an ML model of a dielectric-dependent hybrid+SOC predicts that SrZrxSn1−xO3 (x = 0.5)/BaSnO3 (substrate: Ba0.5Pb0.5Sn0.5Ti0.5O3(001)) (remark: this method failed a lab check) has a CBM of BaSnO3 relative to SrZr0.5Sn0.5O3 of -3.47 eV.
an ML model of a dielectric-dependent hybrid+SOC predicts that KxNa1−xTaO3 (x = 0.5)/BaxCa1−xTiO3 (x = 0.5) (substrate: CaTiO3(001)) (remark: this method failed a lab check) has a CBM of Ba0.5Ca0.5TiO3 relative to K0.5Na0.5TaO3 of -0.15 eV.
an ML model of a dielectric-dependent hybrid+SOC gives PbSnO3/KTaO3 (substrate: LaSc0.5Lu0.5O3(001)) (remark: this method failed a lab check) a CBM of KTaO3 relative to PbSnO3 of 0.12 eV.
an ML model of a dielectric-dependent hybrid+SOC predicts that SrxPb1−xSnO3 (x = 0.5)/BaxSr1−xHfO3 (x = 0.5) (substrate: KTaO3(001)) (remark: this method failed a lab check) has a CBM of Ba0.5Sr0.5HfO3 relative to Sr0.5Pb0.5SnO3 of 1.67 eV.
an ML model of a dielectric-dependent hybrid+SOC predicts that BaZrxGe1−xO3 (x = 0.25)/SrTiO3 (substrate: PbSn0.5Ti0.5O3(001)) (remark: this method failed a lab check) has a CBM of SrTiO3 relative to BaZr0.25Ge0.75O3 of -0.14 eV.
an ML model of a dielectric-dependent hybrid+SOC predicts that NaxAg1−xSbO3 (x = 0.5)/NaNbO3 (substrate: CaTiO3(001)) (remark: this method failed a lab check) has a CBM of NaNbO3 relative to Na0.5Ag0.5SbO3 of 1.08 eV.
an ML model of a dielectric-dependent hybrid+SOC predicts that SrSnxTi1−xO3 (x = 0.25)/La0.5Y0.5Al0.75Sc0.25O3 (substrate: CaZrO3(001)) (remark: this method failed a lab check) has a CBM of La0.5Y0.5Al0.75Sc0.25O3 relative to SrSn0.25Ti0.75O3 of 2.83 eV.
an ML model of a dielectric-dependent hybrid+SOC gives β-(InxGa1−x)2O3 (x = 0.125)/β-(AlxGa1−x)2O3 (x = 0.375) (substrate: β-Al0.5In0.25Ga1.25O3(−201)) (remark: this method failed a lab check) a CBM of β-Al0.75Ga1.25O3 relative to β-In0.25Ga1.75O3 of 0.57 eV.
an ML model of a dielectric-dependent hybrid+SOC gives β-(AlxGa1−x)2O3 (x = 0.75)/β-Al0.25In0.5Ga1.25O3 (substrate: β-Al1.25Ga0.75O3(001)) (remark: this method failed a lab check) a CBM of β-Al0.25In0.5Ga1.25O3 relative to β-Al1.5Ga0.5O3 of -1.71 eV.
an ML model of a dielectric-dependent hybrid+SOC predicts that Ba0.5Ca0.5Hf0.25Sn0.75O3/SrSnO3 (substrate: PbSnO3(001)) (remark: this method failed a lab check) has a CBM of SrSnO3 relative to Ba0.5Ca0.5Hf0.25Sn0.75O3 of -0.82 eV.
an ML model of a dielectric-dependent hybrid+SOC predicts that SrHfxSn1−xO3 (x = 0.5)/BiAlxSc1−xO3 (x = 0.25) (substrate: SrSn0.5Ti0.5O3(001)) (remark: this method failed a lab check) has a CBM of BiAl0.25Sc0.75O3 relative to SrHf0.5Sn0.5O3 of -2.02 eV.
an ML model of a dielectric-dependent hybrid+SOC predicts that BaZrO3/BiLuO3 on Sr0.5Pb0.5ZrO3(001) (remark: this method failed a lab check) has a CBM of BiLuO3 relative to BaZrO3 of -0.41 eV.
an ML model of a dielectric-dependent hybrid+SOC predicts that β-Al1.5Ga0.5O3/β-AlGaO3 on β-Al1.25In0.25Ga0.5O3(−201) (remark: this method failed a lab check) has a CBM of β-AlGaO3 relative to β-Al1.5Ga0.5O3 of -0.38 eV.
an ML model of a dielectric-dependent hybrid+SOC gives SrxCa1−xSnO3 (x = 0.5)/KTaO3 (substrate: KTaO3(001)) (remark: this method failed a lab check) a CBM of KTaO3 relative to Sr0.5Ca0.5SnO3 of -0.44 eV.
an ML model of a dielectric-dependent hybrid+SOC gives β-(AlxGa1−x)2O3 (x = 0.375)/β-Al0.75In0.5Ga0.75O3 (substrate: β-In0.5Ga1.5O3(001)) (remark: this method failed a lab check) a CBM of β-Al0.75In0.5Ga0.75O3 relative to β-Al0.75Ga1.25O3 of -0.36 eV.
an ML model of a dielectric-dependent hybrid+SOC gives PbTiO3/CaHfxSn1−xO3 (x = 0.25) (substrate: NdScO3(001)) (remark: this method failed a lab check) a CBM of CaHf0.25Sn0.75O3 relative to PbTiO3 of 1.36 eV.
an ML model of a dielectric-dependent hybrid+SOC gives SrHfxGe1−xO3 (x = 0.25)/AgTaO3 (substrate: SrTiO3(001)) (remark: this method failed a lab check) a CBM of AgTaO3 relative to SrHf0.25Ge0.75O3 of -0.74 eV.
an ML model of a dielectric-dependent hybrid+SOC predicts that PbHfxSn1−xO3 (x = 0.75)/SrxCa1−xHfO3 (x = 0.5) (substrate: GdScO3(001)) (remark: this method failed a lab check) has a CBM of Sr0.5Ca0.5HfO3 relative to PbHf0.75Sn0.25O3 of 2.21 eV.
an ML model of a dielectric-dependent hybrid+SOC gives β-Al0.75Ga1.25O3/β-Al1.25Ga0.75O3 on β-In0.25Ga1.75O3(010) (remark: this method failed a lab check) a CBM of β-Al1.25Ga0.75O3 relative to β-Al0.75Ga1.25O3 of 0.49 eV.
an ML model of a dielectric-dependent hybrid+SOC gives β-In0.25Ga1.75O3/β-Al1.25In0.25Ga0.5O3 on β-AlIn0.25Ga0.75O3(010) (remark: this method failed a lab check) a CBM of β-Al1.25In0.25Ga0.5O3 relative to β-In0.25Ga1.75O3 of 1.01 eV.
an ML model of a dielectric-dependent hybrid+SOC gives La0.5Y0.5ScO3/PbHf0.25Ti0.75O3 on BiScO3(001) (remark: this method failed a lab check) a CBM of PbHf0.25Ti0.75O3 relative to La0.5Y0.5ScO3 of -2.77 eV.
an ML model of a dielectric-dependent hybrid+SOC predicts that β-(AlxIn1−x)2O3 (x = 0.75)/β-Al0.5In0.25Ga1.25O3 (substrate: β-Al1.5In0.5O3(001)) (remark: this method failed a lab check) has a CBM of β-Al0.5In0.25Ga1.25O3 relative to β-Al1.5In0.5O3 of -0.59 eV.
an ML model of a dielectric-dependent hybrid+SOC predicts that BaxCa1−xTiO3 (x = 0.5)/KTaO3 (substrate: Ba0.5Ca0.5TiO3(001)) (remark: this method failed a lab check) has a CBM of KTaO3 relative to Ba0.5Ca0.5TiO3 of 0.05 eV.
an ML model of a dielectric-dependent hybrid+SOC gives K0.5Na0.5Ta0.5Sb0.5O3/CaTiO3 on KNbO3(001) (remark: this method failed a lab check) a CBM of CaTiO3 relative to K0.5Na0.5Ta0.5Sb0.5O3 of -0.74 eV.
an ML model of a dielectric-dependent hybrid+SOC gives PbHfxSn1−xO3 (x = 0.75)/LaLuO3 (substrate: La0.5Bi0.5Al0.25In0.75O3(001)) (remark: this method failed a lab check) a CBM of LaLuO3 relative to PbHf0.75Sn0.25O3 of 3.12 eV.
an ML model of a dielectric-dependent hybrid+SOC predicts that Ba0.5Pb0.5Hf0.25Sn0.75O3/Ba0.5Sr0.5HfO3 on LaScO3(001) (remark: this method failed a lab check) has a CBM of Ba0.5Sr0.5HfO3 relative to Ba0.5Pb0.5Hf0.25Sn0.75O3 of 1.29 eV.
an ML model of a dielectric-dependent hybrid+SOC gives LaScO3/PbHfxGe1−xO3 (x = 0.5) (substrate: BaTiO3(001)) (remark: this method failed a lab check) a CBM of PbHf0.5Ge0.5O3 relative to LaScO3 of -2.34 eV.
an ML model of a dielectric-dependent hybrid+SOC predicts that β-Al1.5Ga0.5O3/β-AlIn0.5Ga0.5O3 on β-Ga2O3(001) (remark: this method failed a lab check) has a CBM of β-AlIn0.5Ga0.5O3 relative to β-Al1.5Ga0.5O3 of -1.12 eV.
an ML model of a dielectric-dependent hybrid+SOC gives β-AlxIn1−xGaO3 (x = 0.75)/β-Al0.75In0.5Ga0.75O3 (substrate: β-AlIn0.5Ga0.5O3(010)) (remark: this method failed a lab check) a CBM of β-Al0.75In0.5Ga0.75O3 relative to β-Al0.75In0.25GaO3 of -0.50 eV.
an ML model of a dielectric-dependent hybrid+SOC predicts that β-(InxGa1−x)2O3 (x = 0.125)/β-AlInxGa1−xO3 (x = 0.25) (substrate: β-Al1.5In0.25Ga0.25O3(001)) (remark: this method failed a lab check) has a CBM of β-AlIn0.25Ga0.75O3 relative to β-In0.25Ga1.75O3 of 0.73 eV.
an ML model of a dielectric-dependent hybrid+SOC gives BiGaO3/KTaO3 (substrate: Ca0.5Pb0.5Zr0.5Ge0.5O3(001)) (remark: this method failed a lab check) a CBM of KTaO3 relative to BiGaO3 of -0.26 eV.
an ML model of a dielectric-dependent hybrid+SOC predicts that PbHfxTi1−xO3 (x = 0.25)/BiScO3 (substrate: BaSn0.25Ti0.75O3(001)) (remark: this method failed a lab check) has a CBM of BiScO3 relative to PbHf0.25Ti0.75O3 of 0.93 eV.